1. crystalline Zr3AlC4 on amorphous SiO2: ML-r²SCAN (remark: a learned potential made the glass) work of separation W_sep without relaxation 2.22 J/m²
2. GaAs with an amorphous Hf0.7Si0.3O2 overlayer: ML-r2SCAN with hybrid band edges (remark: a learned potential made the glass; this method failed a lab check) conduction band discontinuity (barrier for electrons) 2.51 eV
3. Cs2Cd5SnSe8 [Cc, No. 9], Se vacancy diffusion, ion charge: -2, path: the easiest: ML-HSE06 on a learned potential's paths diffusion barrier 0.83 eV
4. nickel metasilicate (NiSiO3) [R-3c, No. 167], (10-10) facet, from the bulk band edges: ML-r2SCAN+U ionization potential 7.02 eV
5. cubic Cu(100)/cubic ZnSe2(100): ML-r2SCAN+rVV10 with HSE06 band edges (remark: this method failed a lab check) E_c − E_F at the interface 1.33 eV
6. Ta2CuAgB3 [P21]: ML-r²SCAN predicted VBM–CBM gap 0.00 eV
7. Zn3Ta deposited on amorphous HfO2: ML-r²SCAN (remark: a learned potential made the glass) work of separation W_sep without relaxation 1.18 J/m²
8. Ba3GeTe [P2/c]: ML-HSE predicted VBM–CBM gap 0.34 eV
9. cubic Mg2Sn(110)/tetragonal PtS(101): ML-r2SCAN+rVV10 with HSE06 band edges valence band offset (film relative to the substrate) 0.93 eV
10. CdAl4As4S [P1, No. 1]: ML-HSE predicted VBM–CBM gap 2.44 eV
11. Al0.4375Ga0.5625P0.6875Sb0.3125/In0.5Al0.5As0.875Sb0.125 on InAs0.9375Sb0.0625(110): ML-HSE06 + spin-orbit coupling (remark: this method failed a lab check) valence band offset (first layer relative to the second layer) 0.23 eV
12. 4H-SiC with an amorphous Ge2Er2O7 overlayer: ML-r2SCAN with hybrid band edges (remark: a learned potential made the glass; this method failed a lab check; 4f levels left out) conduction band discontinuity (barrier for electrons) 0.20 eV
13. AgZr2S4 [Fd-3m, No. 227], neutral vacancy on the Ag sublattice (VAg), Ag-rich regime: ML-r2SCAN+rVV10 E_f 0.45 eV
14. Sr6Hf4PaSi2O20 [P21]: ML-r²SCAN predicted VBM–CBM gap 0.57 eV
15. ThEuBi [P4/nmm, No. 129]: ML-HSE predicted VBM–CBM gap 0.00 eV
16. BeSiTe6As6 [P-1], Li on Be's site: ML-HSE (remark: further charges may be stable) (0/-1) CTL above the VBM 0.12 eV
17. amorphous In–As–Se–S (10 at.% In, 11 at.% As, 71 at.% Se and 8 at.% S): ML-r2SCAN+rVV10 (remark: a learned potential made the glass) ΔE_form -0.09 eV/atom
18. yttrium sesquioxide (Y2O3) [P-3m1, No. 164], Mg-on-Y substitution (MgY): ML-DD-RSH-CAM (remark: further charges may be stable) (0/-1) CTL above the VBM 1.72 eV
19. AgAlTe2 [I-42d], interstitial Te: ML-r2SCAN+rVV10 with HSE06 band edges (remark: further charges may be stable) (+1/0) CTL above the VBM 0.32 eV
20. P63/mmc V2AlC(0001) on P21/c HfO2(111): ML-r2SCAN+rVV10 with HSE06 band edges (remark: this method failed a lab check) E_c − E_F at the interface 1.27 eV
21. interface of KTaO3 with NaSbO3 (substrate: GdScO3(001)): an ML model of a dielectric-dependent hybrid + spin-orbit coupling (remark: this method failed a lab check) conduction band offset (second layer relative to the first layer) -1.22 eV
22. Nb5Si3 on Ga2AsP(001): ML-r²SCAN interfacial energy γ 1.04 J/m²
23. orthorhombic Na3AgO2(110)/orthorhombic Mg2PN3(100): ML-r2SCAN+rVV10 with HSE06 band edges valence band offset (film relative to the substrate) -0.20 eV
24. K3U2ZrS6 [C2/m, No. 12]: ML-r2SCAN+rVV10 elastic shear modulus 30.0 GPa